LaMgPtSn2 (P4/nmm) by ML-DFT (r2SCAN) → plasmonic FOM (−Re ε/Im ε) at 633 nm 0.02